| Compound | Symmetry | Case | Functional | Remark | Result |
|---|---|---|---|---|---|
| InGaAs<sub>2</sub>/Al<sub>0.5</sub>Ba<sub>0.5</sub>O<sub>0.76</sub>N<sub>0.33</sub> interface | - | - | ML-r²SCAN with hybrid band edges | a learned potential made the glass; this method failed a lab check | electron barrier 1.89 eV |
| Ga<sub>3</sub>Ge | No. 225 | - | ML-r2SCAN meta-GGA | - | bulk modulus 59 GPa |
| Be<sub>2</sub>Sn<sub>3</sub>O<sub>8</sub> (100) | No. 12 | - | ML-r²SCAN+U | - | ionization potential 7.48 eV |
| NaCuO<sub>2</sub> (10-1) | No. 12 | - | ML-DFT (PBEsol) | - | ionization potential 5.53 eV |
| F-43m InP(100) on F-43m AlSb(110) | - | - | ML-r²SCAN+rVV10 with HSE06 band edges | - | valence offset (film less substrate) -0.47 eV |
| Sb<sub>2</sub>Se<sub>3</sub>(100) (Pnma) on a BaTe<sub>2</sub>(112) (I4/mcm) substrate | - | - | ML-r²SCAN+rVV10 with HSE06 band edges | - | valence offset (film less substrate) -1.03 eV |
| amorphous Ni–Zr–Ta–Al (40 at.% Ni, 29 at.% Zr, 25 at.% Ta and 6 at.% Al) | - | - | ML-r2SCAN meta-GGA | a learned potential made the glass | formation energy -0.19 eV/atom |
| amorphous W36Ge31S33 | - | - | ML-r²SCAN with HSE06's shift | a learned potential made the glass; this method failed a lab check | estimated Tauc gap 1.91 eV |
| K<sub>2</sub>RbNpSc<sub>3</sub>S<sub>8</sub> | No. 12 | - | ML-r²SCAN+rVV10 | without LO-TO splitting | highest zone-center phonon 341 cm-1 |
| Mg<sub>18</sub>GeSe<sub>6</sub>S<sub>13</sub> | No. 1 | - | an ML model of an optimally tuned hybrid with spin-orbit coupling | - | estimated band gap 3.53 eV |
| GaSbRu<sub>3</sub>Rh | No. 156 | - | ML-r2SCAN meta-GGA | - | bulk modulus 234 GPa |
| CdS(10-10) (P6<sub>3</sub>mc) contacted by SmRh(110) (Pm-3m) | - | - | ML-r²SCAN+rVV10 with HSE06 band edges | this method failed a lab check; 4f levels left out | electron barrier -0.01 eV |
| Ba(BrO<sub>3</sub>)<sub>2</sub> | No. 174 | - | ML-r²SCANh | - | static dielectric constant 7.5 |
| ordered Mg<sub>0.25</sub>Zn<sub>0.75</sub>O | No. 31 | antisite Mg on the Zn sublattice (Mg<sub>Zn</sub>), growth conditions giving the lowest defect formation energy | ML-r²SCAN with HSE06 band edges | further charges may be stable | formation energy with Fermi level in mid gap 0.13 eV |
| CaSi–c-BN(110) interface | - | - | ML-r²SCAN with HSE06 band edges | this method failed a lab check | electron barrier 1.76 eV |
| Ca<sub>2</sub>NF | No. 166 | - | ML-HSE06 hybrid DFT | - | estimated band gap 3.09 eV |
| B<sub>3</sub>MgZn<sub>2</sub>O<sub>8</sub> | No. 2 | - | ML-r2SCAN meta-GGA | - | estimated band gap 0.07 eV |
| Cu<sub>2</sub>RuGa | No. 123 | - | ML-r²SCAN+rVV10 | - | estimated band gap 0.00 eV |
| PbSe2 | Pa-3 | N on Se's site | ML-r²SCAN+rVV10 with HSE06 band edges | further charges may be stable | transition level above valence band (0/-1) 0.00 eV |
| GaInBaF6 | P3m1, no. 156 | Er substitutional on In, in the growth that favours it most | ML-r²SCAN with HSE06 band edges | further charges may be stable | formation energy with Fermi level in mid gap 2.67 eV |
| La<sub>8</sub>GaAl<sub>7</sub>O<sub>24</sub> (100) | No. 221 | from the bulk band edges | ML-HSE06 hybrid DFT | - | ionization potential 5.73 eV |
| La<sub>7</sub>BiS<sub>5</sub> | No. 63 | - | ML-r2SCAN meta-GGA | - | shear modulus 32.8 GPa |
| Ba(110) on MgCO3(10−14) (calcite structure) | - | - | ML-r²SCAN+rVV10 | this method failed a lab check | work of separation 0.66 J/m² |
| R-3 CaMgC2O6(10-11) on P63mc CuI(10-10) | - | - | ML-r²SCAN+rVV10 with HSE06 band edges | - | valence offset (film less substrate) -3.12 eV |
| R-3c Ga2O3(0001) on Fm-3m MgO(100) | - | - | ML-r²SCAN+rVV10 with HSE06 band edges | - | valence offset (film less substrate) -0.62 eV |
| TaB<sub>2</sub>–CdZnTe<sub>2</sub>(001) interface | - | - | ML-r2SCAN meta-GGA | - | interface energy 1.27 J/m² |
| C<sub>11</sub>H<sub>13</sub>FO<sub>4</sub> | No. 5 | - | ML-r²SCAN+rVV10 | - | hole mass 8.8 m_e |
| BaMg<sub>2</sub>P<sub>2</sub> | No. 164 | K at the Ba position (K<sub>Ba</sub>) | ML-HSE06 hybrid DFT | further charges may be stable | transition level above valence band (0/-1) 0.02 eV |
| Ag<sub>3</sub>In–diamond(111) interface | - | - | ML-r2SCAN meta-GGA | - | interface energy 3.96 J/m² |
| La3CrS6 | Pnnm | - | ML-r²SCAN+rVV10 | - | estimated band gap 0.67 eV |
| Cu<sub>2</sub>Zn<sub>3</sub>Mg<sub>2</sub> | No. 139 | - | ML-r2SCAN meta-GGA | - | bulk modulus 84 GPa |
| P<sub>16</sub>H<sub>12</sub>CuSe<sub>4</sub>O<sub>4</sub> | No. 15 | - | ML-r²SCAN+rVV10 | - | electron effective mass 15.2 m_e |